Surrogate-model predictions for possibly hypothetical materials (not first-principles results)

## CdSe(101̄0)–ZrIr₃ interface
ML-r²SCAN with HSE06 band edges results
remark: this method failed a lab check
electron barrier height: -0.15 eV

## Cu3Se2 on β-Ga2O3(100)
ML-r²SCAN with HSE06 band edges results
remark: this method failed a lab check
electron barrier height: 1.03 eV

## ZnO(0001)–NiBi₂ interface
ML-r²SCAN with HSE06 band edges results
remark: this method failed a lab check
electron barrier height: -0.48 eV

## GaAs(110)–Sc₅Si₃ interface
ML-r²SCAN with HSE06 band edges results
remark: this method failed a lab check
electron barrier height: 0.42 eV

## ScB12 on 6H-SiC(000-1)
ML-r²SCAN with HSE06 band edges results
remark: this method failed a lab check
electron barrier height: 1.68 eV

## Cd₂SeTe(001)–V₄As₃ interface
ML-r²SCAN with HSE06 band edges results
remark: this method failed a lab check
electron barrier height: 0.10 eV

## AlN(0001̄)–LaGa₂ interface
ML-r²SCAN with HSE06 band edges results
remark: this method failed a lab check
electron barrier height: 2.86 eV

## GaN(0001̄)–V₃Pd interface
ML-r²SCAN with HSE06 band edges results
remark: this method failed a lab check
electron barrier height: 1.09 eV

## AuCu3 on InGaP2(001)
ML-r²SCAN with HSE06 band edges results
remark: this method failed a lab check
electron barrier height: 0.92 eV

## BeTe(110)–NbIr₃ interface
ML-r²SCAN with HSE06 band edges results
remark: this method failed a lab check
electron barrier height: 1.77 eV

## InP(110)–CaSn₃ interface
ML-r²SCAN with HSE06 band edges results
remark: this method failed a lab check
electron barrier height: 0.22 eV

## AlN(0001̄)–RuZn₃ interface
ML-r²SCAN with HSE06 band edges results
remark: this method failed a lab check
electron barrier height: 3.23 eV

## Si(110)–TiZn₂ interface, with segregated Al
ML-r²SCAN with HSE06 band edges results
remark: this method failed a lab check
electron barrier height: 0.40 eV

## InGaP₂(001)–RuZn₃ interface
ML-r²SCAN with HSE06 band edges results
remark: this method failed a lab check
electron barrier height: 0.79 eV

## H-terminated diamond(110)–Ti₂Pd₃ interface
ML-r²SCAN with HSE06 band edges results
remark: this method failed a lab check
electron barrier height: 4.83 eV

## MnCoSi on ZnO(0001)
ML-r²SCAN with HSE06 band edges results
remark: this method failed a lab check
electron barrier height: -0.22 eV

## Yb on N-terminated diamond(001)
ML-r²SCAN with HSE06 band edges results
remark: this method failed a lab check
electron barrier height: 3.50 eV

## 4H-SiC(0001)–Li interface
ML-r²SCAN with HSE06 band edges results
remark: this method failed a lab check
electron barrier height: 1.16 eV

## H-terminated diamond(110)–Sc₅Pb₃ interface
ML-r²SCAN with HSE06 band edges results
remark: this method failed a lab check
electron barrier height: 4.79 eV

## ZrTe3 on CdS(000-1)
ML-r²SCAN with HSE06 band edges results
remark: this method failed a lab check
electron barrier height: 0.75 eV

## c-BN(110)–Ni₂Si interface
ML-r²SCAN with HSE06 band edges results
remark: this method failed a lab check
electron barrier height: 2.90 eV

## Si(111)–V₃B₂ interface
ML-r²SCAN with HSE06 band edges results
remark: this method failed a lab check
electron barrier height: 0.50 eV

## Si(100)–ZrMo₂ interface, with segregated B
ML-r²SCAN with HSE06 band edges results
remark: this method failed a lab check
electron barrier height: 0.32 eV

## Ag3Sn on AlGaAs2(001)
ML-r²SCAN with HSE06 band edges results
remark: this method failed a lab check
electron barrier height: 1.11 eV